Rough figures, taken from calculations and perturbed at random

approximate HSE06 gives C on Al's site next to Ti on Al's site in α-Al2O3 [R-3c] (remark: C_Al–Ti_Al(0) has rearranged away from the named sites) a binding energy with pair and constituents neutral of 1.44 eV.
approximate HSE06 predicts that the Ti_Hf substitutional defect next to Y substituting for Hf in monoclinic HfO2 has a charge-conserving binding energy for Ti_Hf(-2) + Y_Hf(-1) → Ti_Hf–Y_Hf(-3) of -0.28 eV.
approximate HSE06 gives La substituting for Zr next to Ti at a site normally held by Hf in HfZrO4 [Pc] (an ordered alloy) an energy released by the reaction La_Zr(-1) + Ti_Hf(0) → La_Zr–Ti_Hf(-1) of 0.14 eV.
approximate HSE06 gives a Sn atom occupying a Si site in quartz (SiO2) [P3221] a transition level for 0/-1 relative to the VBM of 5.86 eV.
approximate HSE06 predicts that a complex of the C vacancy and the Cl-on-C substitution at nearest-neighbour separation in 4H-SiC (remark: Cl_C–v_C(+1) has rearranged away from the named sites) has a complex binding energy, Cl_C(+1) + v_C(0) → Cl_C–v_C(+1) of 3.18 eV.
approximate HSE06 predicts that the V_Al defect adjacent to B on the Al sublattice in 2H-AlN (remark: B_Al–v_Al can rearrange into a lower defect) has a 0/-1 ionization level above the VBM of 2.17 eV.